## Sc₁₂VZn₉Cu₃Ir₄ [F-43m]
ML-r2SCAN results
estimated band gap: 0.00 eV